# Output of a DFT surrogate for known or invented materials (not first-principles results)

At the ML-r2SCAN with HSE06 band edges level, the Ni_Ge defect in chalcopyrite BeGeAs₂ (remark: further charges may be stable) shows an E(0/1-) - E_VBM of 0.3 eV.